crystal  symmetry  functional  absorptive part of the interband relative permittivity at 1.25 eV
CaMnNi₄Al₂  No. 123  ML-r²SCAN  24.1
ScCoPtAl  No. 216  ML-r²SCAN  16.5
ScSb₃  No. 121  ML-r²SCAN  37.7
La₃MgBe₆Ni₁₈Ag₈  No. 123  ML-r²SCAN  33.3